Crystal; Method; Specific interfacial energy [J/m²]
Nb3Pt deposited on Ge(111); ML-DFT-r2SCAN; 0.6
ScAg4 deposited on SiGe(001); ML-DFT-r2SCAN; 0.4
YPd3 deposited on AlGaN2(10-10); ML-DFT-r2SCAN; 1.1
Sc2Pt on Si(001), with segregated As; ML-DFT-r2SCAN; 0.0
Ru2P deposited on Si(110), with segregated Te; ML-DFT-r2SCAN; 0.2
ErAs deposited on InGaP2(110); ML-DFT-r2SCAN; 0.4
TiAl deposited on GaSb(001); ML-DFT-r2SCAN; 0.7
Co2Si deposited on CdSe(10-10); ML-DFT-r2SCAN; 1.6